Estimates, from a fitted model

For each compound: ML-estimated hardness [GPa]; ML-estimated rigidity modulus [GPa]; ML-estimated average volume per atom [Å^3]; ML-estimated enthalpy of formation ΔH_f [eV per atom]; ML-estimated bulk modulus [GPa]
Ho0.96Nd0.04N, 15.0 124 14.5 -1.9 180
Im-3m Ta0.9Re0.1, 3.75 84 17.7 -0.10 215
PtAs1.94Sb0.06, 10.8 95 17.9 -0.60 210
ZrCo2Si2, 10.7 109 13.6 -0.76 179
GaRh2, 4.25 69 13.8 -0.48 210
N2TiZn, 10.5 63 11.9 -1.0 155
AlAu, 3.26 42.5 16.9 -0.41 124
Ti0.82Ta0.1Al0.9936V0.0864, 4.12 72 16.2 -0.37 118